Mn3OsB8 (P3m1, trigonal) | ML-r2SCAN meta-GGA | net moment: 0.001 μB per atom